Approximate values: calculated results with some random noise added.

Based on approximate r2SCAN+rVV10, the work of separation for Pm-3m HoTl(100) on Fm-3m TiN(100) is estimated at about 1.84 J/m^2.
Q: What is the approximate r2SCAN+rVV10 work of separation for Pnnm Pd2B(101) on P63mc GaN(11-20) (remark: this method failed a lab check: work of separation)? A: about 2.4 J/m^2.
Approximate r2SCAN+rVV10 work of separation for Pt₃Sn(111)/Ta₂O₅(110) (remark: this method failed a lab check: a work of adhesion's change between two substrates): 0.84 J/m^2.
What does approximate r2SCAN+rVV10 give for the work of separation of the Pmc2₁ AlGaN₂(010) [wurtzite (10-10)]/P4₃2₁2 ZnP₂(001) interface? 1.45 J/m^2.
Approximate r2SCAN+rVV10 work of separation for the Cmcm BaPd(010)/P3₁21 Te(101̄0) interface (remark: this method failed a lab check: work of separation): 1.9 J/m^2.
If approximate r2SCAN+rVV10 is used for the Fd3̄m LaNi₂(111)/P6₃/mmc GaSe(0001) interface (remark: this method failed a lab check: work of separation), the resulting work of separation is 0.9 J/m^2.
In approximate r2SCAN+rVV10, the work of separation associated with a stack of two Al₂Si₂O₅(OH)₄ monolayers is about 0.20 J/m^2.
Checked the approximate r2SCAN+rVV10 work of separation for W(110)/W₂C(111) and got about 4.7 J/m^2.
For a system consisting of the Fm3̄m GdSb(100)/Cmc2₁ Sr₂Nb₂O₇(010) interface (remark: this method failed a lab check: work of separation), the approximate r2SCAN+rVV10 work of separation is 0.7 J/m^2.
